Machine-learning estimates, not calculations

formula & functional & remark & interfacial work of separation [J/m^2] \\
\hline
In(101) [I4/mmm]/BaMoO$_{4}$(101) [I4$_{1}$/a] & surrogate r²SCAN+rVV10 & this method failed a lab check: work of separation & 0.42 \\
Ru(0001)/LaScO$_{3}$(001) stack & surrogate r²SCAN+rVV10 & this method failed a lab check: a work of adhesion's change between two substrates & 1.76 \\
Fm-3m NbN(100) on Fm-3m InTe(100) & surrogate r²SCAN+rVV10 & - & 1.34 \\
Im-3m Cs(110) on I41/amd Sn(101) & surrogate r²SCAN+rVV10 & - & 0.77 \\
NbP(001) [I4$_{1}$md]/ScAl$_{3}$(100) [Pm$\bar{3}$m] & surrogate r²SCAN+rVV10 & - & 3.77 \\
Bi(01$\bar{1}$2) [R$\bar{3}$m]/La$_{2}$O$_{3}$(0001) [P$\bar{3}$m1] & surrogate r²SCAN+rVV10 & this method failed a lab check: work of separation & 0.41 \\
AlNbO$_{4}$(110) [C2/m]/Cu$_{2}$O(110) [Pn$\bar{3}$m] & surrogate r²SCAN+rVV10 & - & 1.1 \\
Cs(100) [Im$\bar{3}$m]/Ti$_{3}$AlC(100) [Pm$\bar{3}$m] & surrogate r²SCAN+rVV10 & - & 0.63 \\
W$_{2}$C(101) [Pbcn]/Fe(110) [Im$\bar{3}$m] & surrogate r²SCAN+rVV10 & - & 4.42 \\
Imm2 Cu2GeTe3(121) on Fm-3m Pt(100) & surrogate r²SCAN+rVV10 & - & 2.9 \\
Pm-3m YZn(111) on I41/amd YPO4(110) & surrogate r²SCAN+rVV10 & this method failed a lab check: work of separation & 1.02 \\
Sb(0001) [R$\bar{3}$m]/CdP$_{2}$(100) [Pna2$_{1}$] & surrogate r²SCAN+rVV10 & this method failed a lab check: work of separation & 0.46 \\